Properties predicted by machine learning for materials that may not exist

Task: estimate the ML-r2SCAN+rVV10 result for the (021) surface of Sb2TeS5 (Cmcm).
Answer: γ_surf 0.17 J m⁻²